Machine-learning estimates, not calculations

α2-Ti$_3$Al (10$\bar{1}$0) deposited on tetragonal Ni$_2$B (110) was studied in estimated r2SCAN+rVV10, where its work of separation W$_{sep}$ equals 4.65 J/m2.

Within estimated r2SCAN+rVV10, Fm-3m ThN(111) on I41/amd Sn(101) is found to have a work of separation W$_{sep}$ of 2.69 J/m2.